Machine-learning estimates, not calculations

wurtzite AlN, complex of the Mn_i defect and a single Se atom replacing N at nearest-neighbour separation
functional: ML-predicted HSE06
binding energy associated with Se_N(+1) + Mn_i(+1) → Se_N–Mn_i(+2): -0.42 eV

baddeleyite-type HfO2, single W atom replacing Hf paired with interstitial C at nearest-neighbour distance
functional: ML-estimated HSE06
binding energy (positive if they attract) (W_Hf(+1) + C_i(+1) → W_Hf–C_i(+2)): 0.82 eV

θ-Al2O3, 1NN complex of N occupying one O site with a single Ga atom replacing Al
functional: estimated HSE06
binding energy with pair and constituents neutral: 0.05 eV

beta-Si3N4 [P63/m], Al on Si's site next to S on N's site
functional: ML-predicted HSE06
binding energy in the neutral charge state: 4.89 eV

zinc-blende GaAs [F-43m], complex of substitutional C on the As sublattice and a Cu_i interstitial
functional: ML-HSE06
binding energy (positive if they attract) (Fermi level at the conduction band's bottom): 0.53 eV

zinc-blende ZnSe, Ti_Zn substitutional defect in the first coordination shell of the Y-on-Zn substitution
functional: surrogate HSE06
binding energy, neutral complex from neutral partners: 0.16 eV

Hf0.5Zr0.5O2 in hafnia's polar orthorhombic form, with Hf and Zr in alternate (001) planes, F_O substitution beside Be substituting for Zr
functional: estimated HSE06
association energy for Be_Zr(-2) + F_O(+1) → Be_Zr–F_O(-1): 1.02 eV

4H-SiC, N on Si's site next to interstitial H
functional: ML-estimated HSE06
neutral binding energy: 3.13 eV

diamond-cubic Ge [Fd-3m], Sn_Ge-Zn_Ge complex
functional: ML-predicted HSE06
binding energy (positive if they attract) (Sn_Ge(0) + Zn_Ge(-2) + h⁺ → Sn_Ge–Zn_Ge(-1)): 0.1 eV

beta-Ga2O3 [C2/m], As on O's site next to Ca on Ga's site
functional: ML-HSE06
pair binding energy at total charge +2: 1.6 eV

HfSiO4 [I41/amd], substitutional Y on the Hf site next to the Nb-on-Hf substitution
functional: ML-estimated HSE06
binding energy of the pair in charge state +1: 0.11 eV

bixbyite In2O3, extra, interstitial Co atom paired with an O_i interstitial
functional: ML-HSE06
pair binding energy (Co_i(+1) + O_i(0) → Co_i–O_i(+1)): 1.08 eV

α-SnO, nearest-neighbor pair of a Cr_i interstitial and an yttrium atom occupying a tin site
functional: ML-estimated HSE06
complex binding energy with E_F at mid-gap: -0.2 eV

wurtzite GaN, substitutional Lu on the Ga sublattice next to Se replacing a N atom
functional: surrogate HSE06
binding energy at E_F = the valence band's top: -0.19 eV

MgO [Fm-3m], S_O-Cl_i pair
functional: ML-predicted HSE06
reaction energy gain for S_O(0) + Cl_i(-1) → S_O–Cl_i(-1): 0.41 eV

rutile SnO2, nearest-neighbor pair of Sr in place of one Sn atom and a Ga_Sn substitution
functional: surrogate HSE06
binding energy (Fermi level at the conduction band's bottom): -0.6 eV